Surrogate-model predictions

According to estimated r²SCAN+rVV10, Pd2B(010) [Pnnm] with a Zr5Ge3(10-10) [P6_3/mcm] overlayer has an interface separation energy of 4.07 J/m².

At the estimated r²SCAN+rVV10 level, F-43m TiPtSn(110) on Fd-3m C(110) shows an interface separation energy of 3.75 J/m².